Estimates from a network trained on simulations for possibly hypothetical materials (not first-principles results):

Calculations on a (100)-oriented cubic Ru3Ga surface [Pm-3m] with ML-DFT-r2SCAN yield a surface energy of 2.21 J/m2.
Calculations on the (100) surface of Be15TiS16 [I-43m] with ML-DFT-r2SCAN yield a surface energy of 0.92 J/m2.
With ML-DFT-r2SCAN, we obtain for the (010) surface of NbCa3 [Immm] a surface energy of 0.56 J/m2.
With ML-DFT-r2SCAN, we obtain for the (103) surface of Be4Fe2NiPd [P-4m2] a surface energy of 2.33 J/m2.
With ML-DFT-r2SCAN, we obtain for a (0001)-oriented rhombohedral Na3As2PS6 surface [R-3] a surface energy of 0.17 J/m2.
With ML-r2SCAN+rVV10, we obtain for a (112)-oriented tetragonal W3Zr2HfO15 surface [P4/nmm] a surface energy of 0.84 J/m2.
With ML-r2SCAN+rVV10, we obtain for the (101) surface of DyScAs [P4/nmm] a surface energy of 1.51 J/m2.
Calculations on a (0001)-oriented trigonal AsMgSe2 surface [P-3m1] with ML-r2SCAN+rVV10 yield a surface energy of 0.17 J/m2.
Calculations on a (100)-oriented tetragonal GaCo4Fe7 surface [P4/mmm] with ML-DFT-r2SCAN yield a surface energy of 2.46 J/m2.
With ML-DFT-r2SCAN, we obtain for a (001)-oriented tetragonal Ag3Cu2Co4Mg6La3 surface [P4/mmm] a surface energy of 0.84 J/m2.
With ML-DFT-r2SCAN, we obtain for a (130)-oriented orthorhombic GaLa3N4 surface [Pmc21] a surface energy of 0.86 J/m2.
With ML-DFT-r2SCAN, we obtain for a (12-2)-oriented monoclinic Be5MgP4 surface [P21/c] a surface energy of 0.59 J/m2.
With ML-DFT-r2SCAN, we obtain for a (001)-oriented monoclinic Ni4OCl surface [P2/m] a surface energy of 0.03 J/m2.
Calculations on a (11-1)-oriented monoclinic VNb2Se6S3 surface [P21/m] with ML-DFT-r2SCAN yield a surface energy of 0.13 J/m2.
Calculations on a (001)-oriented orthorhombic In9Mg5Sb3 surface [Pmm2] with ML-DFT-r2SCAN yield a surface energy of 0.40 J/m2.
Calculations on a (201)-oriented monoclinic Mg2Pd13 surface [C2/m] with ML-DFT-PBEsol yield a surface energy of 1.69 J/m2.